Rough figures, taken from calculations and perturbed at random

approximate HSE06 run on wurtzite GaN, Al_Ga-O_N pair finished: binding energy (positive if they attract) (Fermi level at the valence band's top) = 0.5 eV
approximate r2SCAN run on TiC (Fm-3m), vacancy-mediated Pd diffusion, rock-salt, on Ti's site, paired with a vacancy of Ti (remark: The search reached its limit of time before it had tried every likely hop, so a lower path is likelier than usual; The C atoms round a vacancy of Ti can bond to each other in many ways, of which a search meets only some) finished: activation energy for migration (in all three dimensions) = 5.79 eV
approximate HSE06 run on CaF2 (Fm-3m), complex of an O atom occupying a F site and an extra, interstitial F atom (remark: O_F–F_i(-2) is lower with its parts further apart) finished: -1/-2 thermodynamic level (from VBM) = 4.97 eV
approximate HSE06 run on silicon, nearest-neighbor pair of interstitial silicon and platinum on the silicon site (remark: Pt_Si–Si_i(+1) has rearranged away from the named sites; Pt_Si–Si_i(0) has rearranged away from the named sites) finished: distance of the +1/0 level below the conduction band = 0.55 eV
approximate HSE06 run on wurtzite AlN, C_N substitutional defect immediately neighbouring the Zr_Al substitutional defect finished: 0/-1 ionization level above the VBM = 4.92 eV
approximate HSE06 run on HfZrO4 (Pc), Mg on the Hf sublattice as a nearest neighbour of a single Y atom replacing Hf, an ordered alloy (remark: Mg_Hf–Y_Hf(-3) can rearrange into a lower defect; Mg_Hf–Y_Hf can rearrange into a lower defect) finished: binding energy (positive if they attract) (Mg_Hf(-2) + Y_Hf(-1) → Mg_Hf–Y_Hf(-3)) = -0.06 eV
approximate HSE06 run on monoclinic HfO2, one H atom in an interstitial position immediately neighbouring a single In atom replacing Hf finished: energy lowering upon pairing, In_Hf(0) + H_i(+1) → In_Hf–H_i(+1) = 0.42 eV
approximate HSE06 run on tetragonal SrTiO3 (I4/mcm), Sr monovacancy as a nearest neighbour of a vacancy on the Sr sublattice (remark: sensitive to the host's soft mode; the perfect host can distort, which the reference lacks; the host may rearrange around v_Sr–v_Sr(0); the host may rearrange around v_Sr(0)) finished: Fermi-level-dependent binding energy at the host's own trapped hole's level = 0.76 eV
approximate HSE06 run on C (Fd-3m), nearest-neighbor pair of a C vacancy and Be substituting for C (remark: Be_C–v_C(-3) may not be converged) finished: binding energy (positive if they attract) (Be_C(-2) + v_C(-1) → Be_C–v_C(-3)) = 1.34 eV
approximate HSE06 run on β-Ga2O3, Be on Ga's site next to Cl on O's site finished: neutral-state association energy = 4.64 eV
approximate HSE06 run on corundum (Al2O3), C on Al's site next to Ga on Al's site finished: ε(+3/+2) above the valence band maximum = 0.17 eV
approximate HSE06 run on 4H-SiC, B_Si substitution paired with a Be atom occupying a Si site finished: energy released by the reaction B_Si(-1) + Be_Si(-2) → B_Si–Be_Si(-3) = -0.94 eV
approximate HSE06 run on α-quartz SiO2, nearest-neighbor pair of a vacant oxygen site and a Mg_Si substitution (remark: the host may rearrange around Mg_Si–v_O(+2); a lower state of Mg_Si–v_O(+2) may be missing; Mg_Si–v_O(+2) may not be converged; the host may rearrange around Mg_Si(0)) finished: pair binding energy (Mg_Si(0) + v_O(+2) → Mg_Si–v_O(+2)) = 3 eV
approximate r2SCAN run on Al (Fm-3m), Ag migration by the vacancy mechanism, fcc, on Al's site, paired with a vacancy of Al finished: migration barrier (in all three dimensions) = 0.97 eV
approximate HSE06 run on AlAs, O_i in charge state 0, zinc-blende (remark: The program warned of excitonic_instability at the lowest form or on the highest hop, so an electronic state may not be the lowest) finished: long-range migration barrier (in all three dimensions) = 2.27 eV
approximate HSE06 run on bulk 2H-WS2, complex of N occupying one S site and C at a site normally held by S at nearest-neighbour separation finished: binding energy (positive if they attract) (C_S(0) + N_S(-1) → C_S–N_S(-1)) = 0.61 eV